a-Zn0.46B0.39Mg0.15O1.195 | ML-r2SCAN+rVV10 (remark: a learned potential made the glass) | mean coordination of the cations: 3.94
amorphous Si44Al35Ba21 oxide | ML-r2SCAN+rVV10 (remark: a learned potential made the glass) | mean coordination of the cations: 4.83
a-Pb0.65Zr0.35O1.35 | ML-r2SCAN+rVV10 (remark: a learned potential made the glass) | mean coordination of the cations: 4.89
a-Y0.66Si0.34O1.67 | ML-r2SCAN+rVV10 (remark: a learned potential made the glass) | mean coordination of the cations: 5.71
amorphous Mg92Ni8 oxide | ML-r2SCAN+rVV10 (remark: a learned potential made the glass) | mean coordination of the cations: 4.64
amorphous Si52Ti30La18 oxide | ML-r2SCAN+rVV10 (remark: a learned potential made the glass) | mean coordination of the cations: 4.94
a-Ti0.47Ta0.32Al0.21O2.055 | ML-r2SCAN+rVV10 (remark: a learned potential made the glass) | mean coordination of the cations: 5.38
a-Si0.91Al0.09OxNy (N/(N+O) = 0.4) | ML-r2SCAN+rVV10 (remark: a learned potential made the glass) | mean coordination of the cations: 4.00
a-Sc0.53Hf0.47OxNy (N/(N+O) = 0.43) | ML-r2SCAN+rVV10 (remark: a learned potential made the glass) | mean coordination of the cations: 5.65
amorphous Ge58La20Zr15Ta7 oxide | ML-r2SCAN+rVV10 (remark: a learned potential made the glass) | mean coordination of the cations: 5.32
amorphous indium zinc silicon oxide (Zn/(In+Zn+Si) = 0.31, Si/(In+Zn+Si) = 0.14) | ML-r2SCAN+rVV10 (remark: a learned potential made the glass) | mean coordination of the cations: 4.97
a-Al0.56Si0.25Zr0.19O1.72 | ML-r2SCAN+rVV10 (remark: a learned potential made the glass) | mean coordination of the cations: 4.73
a-Bi0.47Sr0.36Al0.17O1.32 | ML-r2SCAN+rVV10 (remark: a learned potential made the glass) | mean coordination of the cations: 5.00
a-Hf0.82Zn0.1Sc0.08OxNy (N/(N+O) = 0.26) | ML-r2SCAN+rVV10 (remark: a learned potential made the glass) | mean coordination of the cations: 5.91
a-Al0.66Ta0.24Zr0.1O1.79 | ML-r2SCAN+rVV10 (remark: a learned potential made the glass) | mean coordination of the cations: 5.10
a-Zn0.6Sn0.25W0.08Al0.07O1.445 | ML-r2SCAN+rVV10 (remark: a learned potential made the glass) | mean coordination of the cations: 4.82